{"formula": "Al0.0625Ga0.9375As0.25Sb0.75/Cd0.3125Mg0.6875S0.3125Se0.6875 heterojunction on InP(001)", "xc": "ML-HSE06+SOC", "remark": "this method failed a lab check", "valence band offset ΔE_v (positive if lower in the second layer) [eV]": 2.2}
{"formula": "TiS2 contact to single-layer HfSe2", "xc": "ML-r2SCAN+rVV10", "rigid work of separation [J/m^2]": 0.2}
{"formula": "BaSrGe", "sg": "P4/nmm", "case": "Mg on Ba's site", "xc": "ML-r2SCAN with HSE06 band edges", "remark": "further charges may be stable", "(+/0) donor level above the valence band [eV]": 0.0}
{"formula": "Os(0001) on an Y2O3(110) (bixbyite type) substrate", "xc": "ML-r2SCAN+rVV10 with HSE06 band edges", "φ_Bn [eV]": 2.5}
{"formula": "glassy In–Y–O–N (39.2 at.% In, 3.4 at.% Y, 44.2 at.% O and 13.2 at.% N)", "xc": "ML-r2SCAN+rVV10", "remark": "a learned potential made the glass", "energy of formation from the elements [eV atom⁻¹]": -1.6}
{"formula": "K2CaI2Br2", "sg": "I4/mmm", "xc": "ML-r2SCAN+rVV10", "m_h [m_0]": 2.3}
{"formula": "Sr6ScAl(LaO3)6", "sg": "R-3", "case": "Gd on Sr's site, in the growth that favours it most", "xc": "ML-r2SCAN with HSE06 band edges", "remark": "further charges may be stable", "formation energy ΔE_f with the Fermi level at the center of the bandgap [eV]": -1.3}
{"formula": "Mg2CdGeSe4", "sg": "Pmn21", "case": "Ge on Mg's site, in the growth that favours it most", "xc": "ML-r2SCAN with HSE06 band edges", "remark": "further charges may be stable", "formation energy ΔE_f with the Fermi level at the center of the bandgap [eV]": 0.8}